To the reader: each result here is what a machine-learned model estimates the named functional would give, not a calculation or measurement. Some random noise has been added.

Note that the ML-estimated HSE binding energy (positive if they attract) (between neutral defects) for a H–Sr defect pair (H_O–Sr_Ti) in anatase titanium dioxide (I41/amd, No. 141) is about 1.42 eV.
In this work, the segregation energy per dopant atom for substitutional C on the Si site at the interface that Si (110) forms with PdSi (MnP type) (remark: an idealized interface) at the ML-estimated r²SCAN level is -0.48 eV.
ML-estimated HSE pair binding energy (neutral defects, > 0 is attractive) for Be on Cu's site next to Li on Cu's site in Cu2O (Pn-3m): 1.2 eV.
System: N on P's site next to interstitial Co in zinc-blende InP (F-43m); functional: ML-estimated HSE; association energy (neutral defects, positive = bound): about 0.89 eV.
The table lists the ML-estimated r²SCAN energy of segregation (dopant at the optimal interface site minus dopant in the semiconductor) for the Al₂O₃/Si₃Ge (001) heterointerface hosting an extra C atom between lattice sites (remark: an idealized interface; a learned potential made the glass) as about -3.8 eV.
ML-estimated r²SCAN predicts the dopant segregation energy (best interface site relative to the semiconductor interior, negative if the interface is preferred) for interstitial Au at the buried interface of LaPt₅-covered Ge (111) (remark: an idealized interface) to be about -2.7 eV.
Here the segregation energy (final minus initial energy as the dopant leaves the semiconductor interior for the best interface site) for one B atom in an interstitial position at the boundary between Ge (111) and a film of ScGe (CrB type) (remark: an idealized interface) is given by ML-estimated r²SCAN as about -2.59 eV.
For Sb (0001) bonded to TaN-terminated TaN (112̄1) (ε-TaN type) with an amount of Cl equivalent to 2.00 ML in between (remark: not checked against measurements), ML-estimated r²SCAN gives the relaxed work of separation (impurity left on the energetically preferred surface) as about 0.6 J m⁻².
